Machine-learning estimates for real and hypothetical materials

We ran ML-r²SCAN on NaBr·2H2O (P21/c) and found that its ion-clamped dielectric constant is 2.31.
When TlAl3O3(OH)5F (Pmn21) is calculated with ML-r²SCAN, the ε_elec from r2SCAN is 3.32.
When double perovskite LiLa2RuO6 is calculated with ML-r2SCAN and HSE06, the ion-clamped dielectric constant is 5.02.
We ran ML-r2SCAN and HSE06 on SrAgScSe3 (Pnma) and found that its ion-clamped dielectric constant is 7.01.